Surrogate-model predictions

Calculations on body-centered cubic W(100)/tetragonal CoSn2(110) with surrogate r2SCAN+rVV10 yield a work of separation of 3.8 J/m². Calculations on Sb(0001) on ZrC(001) (rock salt structure) with surrogate r2SCAN+rVV10 (remark: this method has passed no lab check, and failed one on pairs that react) yield a work of separation of 0.8 J/m². Calculations on tetragonal Zr3Ge(100)/body-centered cubic K(110) with surrogate r2SCAN+rVV10 yield a work of separation of 0.9 J/m². Calculations on delafossite PtCoO2(11-20)/rhombohedral PdCoO2(01-12) with surrogate r2SCAN+rVV10 yield a work of separation of 2 J/m².